ordered RuBr0.5Cl2.5 [Pmmn], (012)-oriented surface | ML-r²SCAN+rVV10 | surface energy: 0.22 J/m²
MnSr2Zn6 [P-3m1] | ML-r2SCAN meta-GGA | formation energy: -0.15 eV per atom
a-Nb0.7Ge0.3O2.35/4H-SiC insulator-semiconductor interface | ML-r²SCAN with hybrid band edges (remark: a learned potential made the glass; this method failed a lab check) | electron barrier: 0.14 eV
Y0.5La0.5GaO3/SrSn0.25Hf0.75O3 heterojunction, pseudomorphic on La0.5Bi0.5LuO3(001) | an ML model of a dielectric-dependent hybrid with spin–orbit coupling (remark: this method failed a lab check) | electron barrier from the first layer into the second: 0.82 eV
Al2BeC2Si3 [R-3m] | ML-r2SCAN meta-GGA | estimated band gap: 0.00 eV
Ca2N/CdZnTe2(001) metal-semiconductor junction | ML-r2SCAN meta-GGA | interface energy: -1.49 J/m²
Hg3O4S3 [Cmc2_1] | ML-G0W0 with spin-orbit coupling | estimated band gap: 3.37 eV
Cs11LiMn4O16 [I-42m] | ML-r²SCAN+U | formation energy: -1.77 eV per atom